Estimated by a model fitted to DFT

Calculations on the P_O-V_O complex in monoclinic HfO2 with estimated HSE06 (remark: shallow levels aren't counted) yield a +5/+3 charge-state transition energy above the VBM of 1.82 eV.